Machine-learning estimates for materials that may not exist (not first-principles results).

The point defect Li(Zn) in GaZnPS (Pmm2, no. 25) was studied in an ML model of the study of a defect (r²SCAN, against HSE06's band edges, with one trapped carrier's self-interaction removed) (remark: further charges may be stable), where its formation energy of the defect with the Fermi level at mid-gap, under growth conditions that favour it equals 0.08 eV.
Within ML-r²SCAN+rVV10 with HSE06 band edges, N on Te's site in ZnGa2Te4 (I-4) (in the growth that favours it most) (remark: further charges may be stable) is found to have a defect formation energy at mid-gap of 2.16 eV.
The point defect Li(Cd) in ordered CdSn0.5Si0.5As2 (I-4, no. 82) (in the growth regime where the defect forms most readily) was studied in ML-r²SCAN+rVV10 with HSE06 band edges (remark: further charges may be stable), where its defect formation energy at mid-gap equals 0.37 eV.
The point defect O(Se) in CuLaSe2 (P21/c, no. 14) (in the growth regime where the defect forms most readily) was studied in ML-r²SCAN with HSE06 band edges (remark: further charges may be stable), where its defect formation energy at mid-gap equals 1.60 eV.
The point defect Mg(i) in Mg23AcSb13P3 (C2/c, no. 15) (in the growth regime where the defect forms most readily) was studied in ML-r²SCAN+rVV10 with HSE06 band edges (remark: further charges may be stable), where its defect formation energy at mid-gap equals 0.25 eV.
The point defect Ta(Po) in ordered MgSn0.5Ge0.5PoO5 (R-3m, no. 166) was studied in an ML model of the study of a defect (r²SCAN+rVV10, against HSE06's band edges) (remark: further charges may be stable), where its formation energy of the defect with the Fermi level at mid-gap, under growth conditions that favour it equals 0.88 eV.
Within ML-r²SCAN with HSE06 band edges, the point defect Vac(In) in ordered Al0.8In1.2O3 (R3, no. 146) (in the growth regime where the defect forms most readily) (remark: further charges may be stable) is found to have a defect formation energy at mid-gap of 4.63 eV.
The point defect H(i) in CuBSe2 (Pna21, no. 33) was studied in an ML model of the study of a defect (r²SCAN, against HSE06's band edges) (remark: further charges may be stable), where its formation energy of the defect with the Fermi level at mid-gap, under growth conditions that favour it equals 1.04 eV.
Within ML-r²SCAN+rVV10 with HSE06 band edges, the point defect Ce(Cd) in Sn2CdCaBa2As6 (I-4, no. 82) (in the growth regime where the defect forms most readily) (remark: further charges may be stable) is found to have a defect formation energy at mid-gap of 1.54 eV.
Within ML-r²SCAN with HSE06 band edges, Si on Al's site in ZnAlAsS (R3m) (in the growth that favours it most) (remark: further charges may be stable) is found to have a defect formation energy at mid-gap of 0.39 eV.
The point defect Ga(Ge) in magnesium metagermanate (C2/c, no. 15) (in the growth regime where the defect forms most readily) was studied in ML-r²SCAN with HSE06 band edges (remark: further charges may be stable), where its defect formation energy at mid-gap equals 0.92 eV.
Within ML-r²SCAN with HSE06 band edges, the point defect Al(Ge) in low-temperature Ru2Ge3 (in the growth regime where the defect forms most readily) (remark: further charges may be stable) is found to have a defect formation energy at mid-gap of -0.08 eV.